Surrogate-model predictions

With surrogate r2SCAN+rVV10, we obtain for rhombohedral TlBiS₂(0001) on an orthorhombic MoO₃(100) substrate a work of separation of 0.4 J/m².

With surrogate r2SCAN+rVV10, we obtain for tetragonal RuIn₃(101) on a cubic BeSe(110) substrate a work of separation of 0.8 J/m².

With surrogate r2SCAN+rVV10, we obtain for cubic LaZn(110) on a tetragonal BaWO₄(112) substrate (remark: this method failed a lab check: work of separation) a work of separation of 1 J/m².

With surrogate r2SCAN+rVV10, we obtain for I-42d CuGaSe2(101) on I-42d MgGeP2(101) a work of separation of 0.9 J/m².

With surrogate r2SCAN+rVV10, we obtain for a Pt(001)/Sr-terminated SrZrO₃(010) (orthorhombic perovskite structure) stack (remark: this method failed a lab check: a work of adhesion's change between two substrates) a work of separation of 1.5 J/m².

With surrogate r2SCAN+rVV10, we obtain for a CoAl(110)/W₂C(111) (ζ-Fe2N structure) stack (remark: this method has passed no lab check, and failed one on pairs that react) a work of separation of 3.5 J/m².

Calculations on cubic V₃Sb(110) on a cubic K₂SnCl₆(110) substrate with surrogate r2SCAN+rVV10 (remark: this method failed a lab check: work of separation) yield a work of separation of 2.1 J/m².

Calculations on cubic CaSe(100) on an orthorhombic Sb₂Se₃(101) substrate with surrogate r2SCAN+rVV10 yield a work of separation of 0.4 J/m².

Calculations on tetragonal TaP(001) on a D0a Cu₃Al(001) substrate with surrogate r2SCAN+rVV10 yield a work of separation of 4.2 J/m².

Calculations on a CuAu(101)/NbSi₂(112̄1) (C40 structure) stack with surrogate r2SCAN+rVV10 (remark: this method has passed no lab check, and failed one on pairs that react) yield a work of separation of 2.8 J/m².

Calculations on orthorhombic LaRh(001) on a trigonal Ta₂C(0001) substrate with surrogate r2SCAN+rVV10 yield a work of separation of 3.2 J/m².

With surrogate r2SCAN+rVV10, we obtain for Pm-3m SrTl(111) on Pnma TiB(101) a work of separation of 2.2 J/m².

Calculations on Pm-3m Po(100) on Pm-3m FeCo(110) with surrogate r2SCAN+rVV10 yield a work of separation of 2.1 J/m².

Calculations on tetragonal PdHg(101) on a tetragonal Pt₂Si(100) substrate with surrogate r2SCAN+rVV10 yield a work of separation of 2.4 J/m².

With surrogate r2SCAN+rVV10, we obtain for tetragonal AgInS₂(110) on a B3 BeTe(110) substrate a work of separation of 1.3 J/m².

With surrogate r2SCAN+rVV10, we obtain for I-42d CuInS2(110) on Pnma CaSnO3(001) a work of separation of 1.2 J/m².